Machine-learning estimates, not calculations

Calculations on the NiAs-type RhTe(10-10)/α-Pt2Si(100) interface with ML-estimated r2SCAN+rVV10 yield an interface separation energy of 1.8 J/m2.
With ML-estimated r2SCAN+rVV10, we obtain for the tetragonal HfH2(112)/hexagonal TaSi2(10-10) interface an interface separation energy of 3.7 J/m2.
With ML-estimated r2SCAN+rVV10, we obtain for the delafossite PtCoO2(01-12)/orthorhombic Pd2B(110) interface an interface separation energy of 1.61 J/m2.
With ML-estimated r2SCAN+rVV10, we obtain for Im-3m Na(100) on Cmcm HfGe2(001) an interface separation energy of 0.95 J/m2.
With ML-estimated r2SCAN+rVV10, we obtain for the face-centered cubic Ag(110)/CrB-type NiB(111) interface an interface separation energy of 2.16 J/m2.
Calculations on the rock-salt PaN(111)/hexagonal InGaO3(0001) interface with ML-estimated r2SCAN+rVV10 (remark: this method failed a lab check: work of separation) yield an interface separation energy of 4.54 J/m2.
With ML-estimated r2SCAN+rVV10, we obtain for the tetragonal LaOBr(001)/cubic ZnAl2O4(110) interface an interface separation energy of 0.58 J/m2.
Calculations on the α-Ga(111)/orthorhombic CaCl2(100) interface with ML-estimated r2SCAN+rVV10 (remark: this method failed a lab check: work of separation) yield an interface separation energy of 0.31 J/m2.
With ML-estimated r2SCAN+rVV10, we obtain for Pm-3m HfIr3(111) on R-3 MgPdF6(01-12) (remark: this method failed a lab check: work of separation) an interface separation energy of 2.97 J/m2.
With ML-estimated r2SCAN+rVV10, we obtain for the hexagonal LaGa2(10-11)/orthorhombic LaYO3(110) interface (remark: this method failed a lab check: work of separation) an interface separation energy of 1.18 J/m2.
Calculations on the tetragonal Co2B(211)/413 MAX phase AlTi4N3(0001) interface with ML-estimated r2SCAN+rVV10 yield an interface separation energy of 5.64 J/m2.
With ML-estimated r2SCAN+rVV10, we obtain for P4/nmm HfSiS(001) on I4/m Zr5Te4(110) an interface separation energy of 0.62 J/m2.
Calculations on Ce(111) on top of TaSi2(10−11) with ML-estimated r2SCAN+rVV10 (remark: this method has passed no lab check, and failed one on pairs that react) yield a work of interfacial separation per unit area of 3.05 J/m2.
With ML-estimated r2SCAN+rVV10, we obtain for the TiSi2(111) (Fddd)/tetragonal Hf3Ge2(110) interface an interface separation energy of 3.51 J/m2.
With ML-estimated r2SCAN+rVV10, we obtain for P-31c Ti3O(10-10) on Pm-3m VIr3(110) an interface separation energy of 5.23 J/m2.
With ML-estimated r2SCAN+rVV10, we obtain for the trigonal Sb2Te(0001)/hexagonal GaS(0001) interface (remark: this method failed a lab check: work of separation) an interface separation energy of 0.21 J/m2.
Calculations on the α-Al(111)/rhombohedral NaRhO2(0001) interface with ML-estimated r2SCAN+rVV10 (remark: this method failed a lab check: work of separation) yield an interface separation energy of 0.71 J/m2.
Calculations on Pd(111) on top of VB(101) with ML-estimated r2SCAN+rVV10 (remark: this method has passed no lab check, and failed one on pairs that react) yield a work of interfacial separation per unit area of 4.12 J/m2.
Calculations on the C15 NdMg2(111)/rhombohedral Al2O3(01-12) interface with ML-estimated r2SCAN+rVV10 (remark: this method failed a lab check: work of separation) yield an interface separation energy of 1.7 J/m2.
With ML-estimated r2SCAN+rVV10, we obtain for the tetragonal Sn(110)/orthorhombic HfSi2(010) interface an interface separation energy of 2.21 J/m2.
With ML-estimated r2SCAN+rVV10, we obtain for the cubic V3Sb(100)/orthorhombic NiGe(011) interface an interface separation energy of 2.97 J/m2.
Calculations on the D88 Ti5Si3(10-10)/cubic CdS(110) interface with ML-estimated r2SCAN+rVV10 (remark: this method failed a lab check: work of separation) yield an interface separation energy of 2.51 J/m2.
Calculations on Pm-3m NbRh3(110) on P43212 Cu2S(100) with ML-estimated r2SCAN+rVV10 (remark: this method failed a lab check: work of separation) yield an interface separation energy of 2.48 J/m2.
With ML-estimated r2SCAN+rVV10, we obtain for the tetragonal Sr2Nb5O9(001)/body-centered tetragonal In(001) interface an interface separation energy of 0.87 J/m2.